In place of calculations or measurements, all entries below give a machine-learned model's estimate of what the named method would yield. Some random noise has been added.

Next is an overlayer of Ru(0001) on BaSO4(100) (baryte structure) with H at an areal density of 13.6 nm^-2 at the buried interface (remark: not checked against measurements), where ML-estimated r2SCAN puts the film-substrate work of separation (including relaxation, with the impurity remaining on the surface where it is more stable) at 0.1 J/m2.
Next is AgMg(110) on baddeleyite-type ZrO2(111) with B at 1.05 monolayer coverage where the two meet (remark: this method failed a lab check: a work of adhesion's change between two substrates), where ML-estimated r2SCAN+rVV10 puts the interfacial work of separation at 0.7 J/m2.
For an interface holding 0.32 ML of B between Cu(111) and Ga2O3(010) (β-gallia structure) (remark: not checked against measurements), we find the ML-estimated r2SCAN relaxed work of adhesion to be about 1.2 J/m².
As for Pd(001)/Sr-ended SrHfO3(101) (orthorhombic perovskite structure) with C at 2/3 monolayer coverage between film and substrate (remark: not checked against measurements), the relaxed separation work (lower of the values for leaving the impurity on the film or on the substrate) with ML-estimated r2SCAN comes out at 1.1 J/m².
ML-estimated r2SCAN+rVV10 impurity-modified work of separation for Ru(0001) bonded to CuAl2-type Ni2B(101) with Cl at a dose of 1.3e15 cm^-2 in between (remark: this method has passed no lab check, and failed one on pairs that react): 2.3 J/m².
